Rough figures, taken from calculations and perturbed at random.

With the approximate PBE0 functional, the charge-state transition level (8+/6+) referenced to the VBM for Ge on La's site next to N on O's site in hexagonal La2O3 (P-3m1) (remark: Ge_La–N_O(+8) may not be converged; Ge_La–N_O(+6) may not be converged) works out to 0.75 eV.
Within the approximate r2SCAN approximation, the charge-state transition level (3+/2+) referenced to the VBM for Fe on Ga's site next to interstitial Ga in wurtzite GaN (P63mc) (remark: Fe_Ga–Ga_i(+3) has rearranged away from the named sites; Fe_Ga–Ga_i(+2) has rearranged away from the named sites) takes the value 0.0 eV.
The approximate r2SCAN data give the charge-state transition level (+/-) referenced to the VBM for Si$_{Al}$ in sapphire (Al$_2$O$_3$) as 5.98 eV.
The approximate PBE0 data give the charge-state transition level (0/-) referenced to the VBM for Ga$_{Sn}$ in rutile SnO$_2$ (P4$_2$/mnm) as about 1.0 eV.
